{"compound": "Ti5CN3", "space_group": "P1, no. 1", "method": "ML-r²SCAN", "shear modulus G [GPa]": 154}